Rough figures, taken from calculations and perturbed at random

approximate hybrid DFT (HSE06) predicts that the Fe-N pair (Fe_Ga–N_i) in wurtzite gallium nitride in P6_3mc has a transition level ε(+/0) measured from the VBM of 1.01 eV.

approximate hybrid DFT (HSE06) gives N replacing O (N_O) in α-quartz silica a transition level ε(0/−) measured from the VBM of 3.87 eV.

approximate hybrid DFT (HSE06) gives the O-O pair (O_As–O_As) in cubic aluminum arsenide (remark: the host may rearrange around O_As–O_As(0); the host may rearrange around O_As–O_As(-2)) a transition level ε(0/2−) measured from the VBM of 2.42 eV.

approximate hybrid DFT (HSE06) gives Ga on Si's site next to a vacancy of Si in 4H-SiC in P63mc (remark: Ga_Si–v_Si(0) can rearrange into a lower defect; Ga_Si–v_Si(-1) can rearrange into a lower defect; Ga_Si–v_Si can rearrange into a lower defect) a transition level ε(0/−) measured from the VBM of 0.72 eV.

approximate hybrid DFT (HSE06) predicts that an oxygen divacancy (V_O–V_O) in wurtzite zinc oxide has a transition level ε(2+/0) measured from the VBM of 2.1 eV.

approximate hybrid DFT (HSE06) gives the C-vacancy pair (C_O–V_O) in o-hafnium oxide in Pca2_1 a transition level ε(2+/0) measured from the VBM of 2.71 eV.

approximate hybrid DFT (HSE06) predicts that the F-Zr pair (F_O–Zr_Al) in alpha-alumina has a transition level ε(2+/+) measured from the VBM of 5.4 eV.

approximate hybrid DFT (HSE06) predicts that O on P's site next to Zn on Ga's site in zinc-blende GaP in F-43m has a transition level ε(0/2−) measured from the VBM of 1.92 eV.

approximate hybrid DFT (HSE06) gives Mg on Zr's site next to Y on Zr's site in monoclinic ZrO2 in P21/c (remark: the host may rearrange around Mg_Zr–Y_Zr(+1)) a transition level ε(+/0) measured from the VBM of 0.66 eV.

approximate hybrid DFT (HSE06) predicts that the Ga-Mg pair (Ga_As–Mg_Ga) in zinc blende gallium arsenide in F-43m has a transition level ε(−/2−) measured from the VBM of 1.33 eV.

approximate hybrid DFT (HSE06) gives the Sn-O pair (Sn_In–O_i) in bixbyite indium oxide in Ia-3 a transition level ε(+/−) measured from the VBM of 2.21 eV.

approximate hybrid DFT (HSE06) predicts that the Cl-H pair (Cl_S–H_i) in 2H-molybdenum disulfide has a transition level ε(2+/0) measured from the VBM of 0.92 eV.

approximate hybrid DFT (HSE06) gives the S-vacancy pair (S_P–V_P) in zinc blende indium phosphide in F-43m (remark: the host may rearrange around S_P–v_P(0)) a transition level ε(2+/0) measured from the VBM of 0.29 eV.

approximate hybrid DFT (HSE06) gives the La-Sr pair (La_Zr–Sr_Hf) in ordered Hf0.5Zr0.5O2 in Pc (an ordered alloy) (remark: the host may rearrange around La_Zr–Sr_Hf(+2); the host may rearrange around La_Zr–Sr_Hf(+1)) a transition level ε(2+/+) measured from the VBM of -0.13 eV.

approximate hybrid DFT (HSE06) gives the Zn-F pair (Zn_Si–F_i) in c-silicon a transition level ε(0/−) measured from the VBM of 0.59 eV.

approximate hybrid DFT (HSE06) gives the N-Sn pair (N_O–Sn_Ga) in InGaZnO4 (IGZO) in P2/m (an ordered alloy) (remark: the host may rearrange around N_O–Sn_Ga(+3)) a transition level ε(3+/+) measured from the VBM of 0.35 eV.

approximate hybrid DFT (HSE06) gives the Na-vacancy pair (Na_Cd–V_Te) in cubic cadmium telluride a transition level ε(+/−) measured from the VBM of 1.49 eV.

approximate hybrid DFT (HSE06) gives the Mg-O pair (Mg_Si–O_i) in beta-silicon nitride (remark: the host may rearrange around Mg_Si–O_i(-4); Mg_Si–O_i(-4) may not be converged; Mg_Si–O_i can rearrange into a lower defect) a transition level ε(2−/4−) measured from the VBM of 3.36 eV.

approximate hybrid DFT (HSE06) predicts that the Mg-N pair (Mg_Ga–N_O) in β-gallium oxide has a transition level ε(−/2−) measured from the VBM of 3.1 eV.

approximate hybrid DFT (HSE06) gives the F-P pair (F_O–P_Si) in sinoite (disilicon dinitride oxide) a transition level ε(2+/+) measured from the VBM of 2.33 eV.

approximate hybrid DFT (HSE06) predicts that Zn on Al's site next to interstitial H in wurtzite AlN in P63mc has a transition level ε(+/0) measured from the VBM of -0.12 eV.

approximate hybrid DFT (HSE06) predicts that the Ta-Zn pair (Ta_Sn–Zn_Sn) in rutile tin dioxide in P4_2/mnm has a transition level ε(0/−) measured from the VBM of 0.81 eV.

approximate hybrid DFT (HSE06) gives the Ge-N pair (Ge_La–N_O) in hexagonal lanthanum oxide a transition level ε(3+/2+) measured from the VBM of 1.95 eV.

approximate hybrid DFT (HSE06) gives the P-Ta pair (P_Se–Ta_W) in 2H-tungsten diselenide a transition level ε(−/2−) measured from the VBM of 0.58 eV.